Learned estimates of DFT results for known or invented materials:

[ML-r2SCAN+rVV10] Cu6Hg5Rh4Br12F8 (No. 121) (remark: without LO-TO splitting): highest Γ-point phonon frequency = 432 1/cm
[ML-r2SCAN] Rb2Sr3Pu10O30 (No. 139) (remark: without LO-TO splitting): highest Γ-point phonon frequency = 719 1/cm
[ML-r2SCAN] cesium dimolybdate (Cs2Mo2O7) (No. 2) (remark: without LO-TO splitting): highest Γ-point phonon frequency = 956 1/cm
[ML-r2SCAN] Zn2Fe14SiSnMo (P-6m2) (remark: without LO-TO splitting): highest Γ-point phonon frequency = 341 1/cm
[ML-r2SCAN] Hf4GeC3 (No. 194) (remark: without LO-TO splitting): highest Γ-point phonon frequency = 636 1/cm
[ML-r2SCAN+rVV10] AuSbTeSe (No. 156) (remark: without LO-TO splitting): highest Γ-point phonon frequency = 180 1/cm
[ML-r2SCAN+U] Rb3MoF7 (Cm) (remark: without LO-TO splitting): highest Γ-point phonon frequency = 566 1/cm
[ML-r2SCAN] C2H6FeO6 (No. 14) (remark: without LO-TO splitting): highest Γ-point phonon frequency = 3490 1/cm
[ML-r2SCAN] HgZnSnO4 (No. 91) (remark: without LO-TO splitting): highest Γ-point phonon frequency = 634 1/cm
[ML-r2SCAN+U+rVV10] TaW2O4 (No. 227) (remark: without LO-TO splitting): highest Γ-point phonon frequency = 701 1/cm
[ML-r2SCAN] La3CuSnS7 (No. 173) (remark: without LO-TO splitting): highest Γ-point phonon frequency = 386 1/cm
[ML-r2SCAN] Al2TeO6 (No. 8) (remark: without LO-TO splitting): highest Γ-point phonon frequency = 855 1/cm